Machine-learning estimates, not calculations

crystal  theory  remark  interface separation energy [J/m²]
Pm-3m TmAu(110) on Ibam SiSe2(010)  surrogate r²SCAN+rVV10  this method failed a lab check: work of separation  1.13
Hf(10-10)/AgI(110) stack  surrogate r²SCAN+rVV10  this method failed a lab check: work of separation  1.7
MgPd(111)/Nd(0001) stack  surrogate r²SCAN+rVV10  -  2.6
Cu3Sn(100)/Nb2AlC(0001) stack  surrogate r²SCAN+rVV10  -  3.82